Wherever a method is named below, the value is a machine-learned estimate of what it would give, not a calculation or measurement. Some random noise has been added.

System: the B_Si–Ca_Si pair in zinc-blende GeSi (F-43m, alloy with ordered site occupancy); functional: ML-estimated HSE06; Eb (neutral defects, positive if bound): 0.5 eV.
The ML-estimated HSE06 functional places the binding energy (positive if they attract) (between neutral defects) for the O interstitial adjacent to a substitutional vanadium atom in α-Ge at about 2.1 eV.
Note on B on Si's site next to Co on Si's site in zinc-blende SiGe (F-43m, an ordered alloy): pair binding energy (neutral defects, positive if bound) with ML-estimated HSE06 is 0.1 eV.
For reference, the ML-estimated HSE06 binding energy of the complex (neutral pair from neutral constituents, positive = bound) for a substitutional Li impurity adjacent to a substitutional Te impurity (Li$_{\mathrm{Ge}}$–Te$_{\mathrm{Ge}}$) in diamond-cubic Ge is 2.7 eV.
The predicted neutral-interstitial binding energy for diamond-cubic Ge (Fd-3m) containing interstitial titanium attached to a vacancy with two Te on neighbouring lattice sites, using ML-estimated HSE06, is about 2.06 eV.
If ML-estimated HSE06 is used for the defect in diamond cubic Si (Fd3̄m, #227) made by adding the titanium interstitial to a single GaV defect (remark: all defects neutral), the resulting stepwise interstitial binding energy is 2.9 eV.
With ML-estimated HSE06, the total complex binding energy (summed formation energies of the neutral constituents minus that of the neutral cluster) for a complex of one vacancy and one Mg and three P on adjoining lattice sites in diamond cubic silicon is 7.80 eV.
The binding energy Eb (energy cost of separating the pair) for neutral pair from neutral constituents for a defect pair of the Al interstitial and a Hf substitutional on Si in zinc-blende Si₀.₅Ge₀.₅ (an ordered alloy), according to ML-estimated HSE06, is 2.9 eV.
At the ML-estimated HSE06 level, the incremental interstitial binding energy for the defect in diamond cubic Si (Fd-3m) made by adding a single lithium interstitial to the vacancy-centred GeV cluster (remark: all defects neutral) is 1.95 eV.
For a complex of interstitial Mn and interstitial S in zinc blende Si0.5Ge0.5 (#216, atomically ordered alloy), we find the ML-estimated HSE06 E_bind for neutral defects (positive if bound) to be 0.6 eV.
